ML estimates for real and hypothetical materials (not first-principles results).

ML-r²SCAN+rVV10 predicts that triclinic BPdO6 (P1, no. 1) has a CBM effective mass of 10 mₑ.